triclinic CuHgSe2O6 (P1) / ML-r²SCAN / Δn: 0.22
orthorhombic BaIn2Te2Se2 (Cccm) / ML-r²SCAN and r²SCAN+rVV10 / Δn: 0.49
orthorhombic SrAl2Se2S2 (Cccm) / ML-HSE / Δn: 0.16
CaTiF6 (R-3) / ML-r²SCAN / Δn: 0.01
monoclinic CaZr2F10 (C2/c) / ML-HSE / Δn: 0.02
rhombohedral LaAg3S3 (R-3) / ML-HSE / Δn: 0.07
triclinic Sr4YCuMo2O12 (P-1) / ML-HSE / Δn: 0.09
K2UTeO7 (Ama2) / ML-HSE / Δn: 0.06
tetragonal AgHfAlTe4 (I-4) / ML-HSE / Δn: 0.04
hexagonal YN (yttrium mononitride) (P63mc) / ML-r²SCAN / Δn: 0.05
orthorhombic Ho(TeO3)Br (Pnma) / ML-HSE / Δn: 0.11
orthorhombic KTlBr4 (Pnna) / ML-HSE / Δn: 0.03
monoclinic Mg3Ni2O8 (P21/c) / ML-HSE / Δn: 0.46
triclinic As4VO12 (P1) / ML-HSE06, on the structure from r²SCAN+U, of the electrons alone, at long wavelengths / Δn: 0.13
MgTiN2 (P3m1) / ML-r²SCAN / Δn: 0.62
tetragonal ordered Ga0.5Al0.5Sb (I-42d) / ML-r²SCAN / Δn: 0.01
monoclinic Mg14NiVO16 (C2) / ML-r²SCAN+U and HSE06 / Δn: 0.01
monoclinic SrCa2Al6O12 (P21) / ML-HSE / Δn: 0.01
hexagonal Y3MgCrS7 (P63) / ML-r²SCAN and HSE06 / Δn: 0.05
monoclinic LiCr3O8 (C2/m) / ML-HSE / Δn: 0.21
cubic Ca3ZnO4 (Pm-3m) / ML-r²SCAN, of the electrons alone, at long wavelengths / Δn: 0.00
rhombohedral Ba4Nb2WO12 (R3m) / ML-r²SCAN / Δn: 0.16
MgLa2ZnS5 (I4/mcm) / ML-r²SCAN / Δn: 0.04
monoclinic MoInCrF6 (C2) / ML-r²SCAN+U and HSE06 / Δn: 0.04